Machine-learning estimates, not calculations

{"formula": "Fm-3m VN(100)/I4_1md NbP(001) stack", "xc": "surrogate r2SCAN+rVV10", "separation work [J m⁻²]": 3.3}
{"formula": "Im-3m Fe(110)/P4/mbm Nb3Si2(110) stack", "xc": "surrogate r2SCAN+rVV10", "separation work [J m⁻²]": 4.4}
{"formula": "I4/mmm TiAl3(112)/Pm-3m Sr3BiN(110) stack", "xc": "surrogate r2SCAN+rVV10", "remark": "this method failed a lab check: work of separation", "separation work [J m⁻²]": 0.9}
{"formula": "Fm-3m LaMg3(110)/P6_3/mmc Ho(10-10) stack", "xc": "surrogate r2SCAN+rVV10", "separation work [J m⁻²]": 2}
{"formula": "Pd(001) coating on Ta-terminated TaN(0001) (ε-TaN structure)", "xc": "surrogate r2SCAN+rVV10", "remark": "this method has passed no lab check, and failed one on pairs that react", "ideal work of separation (W_sep) [J m⁻²]": 5.8}
{"formula": "P4/mmm K2PtCl4(001)/Fm-3m KI(100) stack", "xc": "surrogate r2SCAN+rVV10", "separation work [J m⁻²]": 0.2}
{"formula": "Pnma NiSi(111)/R-3m RbLuO2(10-14) stack", "xc": "surrogate r2SCAN+rVV10", "remark": "this method failed a lab check: work of separation", "separation work [J m⁻²]": 1.1}
{"formula": "I4_1/a SrWO4(001)/P4_2/nmc HfO2(100) stack", "xc": "surrogate r2SCAN+rVV10", "separation work [J m⁻²]": 1}
{"formula": "I4_1/amd Sn(100)/P-6m2 TaN(10-10) stack", "xc": "surrogate r2SCAN+rVV10", "separation work [J m⁻²]": 1}
{"formula": "P4/nmm ThOSe(001) on I-42m Cu2HgSiTe4(001)", "xc": "surrogate r2SCAN+rVV10", "separation work [J m⁻²]": 0.3}
{"formula": "I4/mmm TiAl3(001) on Pm-3m Ba3SnO(110)", "xc": "surrogate r2SCAN+rVV10", "separation work [J m⁻²]": 1.1}
{"formula": "Cmc2_1 WP2(021)/I4/mmm WSi2(001) stack", "xc": "surrogate r2SCAN+rVV10", "separation work [J m⁻²]": 2.2}